ML-r2SCAN predicts that RuCu3 (Pmma) has a Young's modulus of elasticity of 185 GPa.

ML-r2SCAN+rVV10 predicts that As2 Ga1 Li1 Si4 Sn1 (P3m1, no. 156) has a Young's modulus of elasticity of 90 GPa.

ML-PBEsol predicts that Co1 Cu1 Ge2 La1 S2 Sr1 (Pmm2, no. 25) has a Young's modulus of elasticity of 118 GPa.

ML-r2SCAN predicts that Ca1 Cu1 Ga1 Ni1 (R3m, no. 160) has a Young's modulus of elasticity of 85 GPa.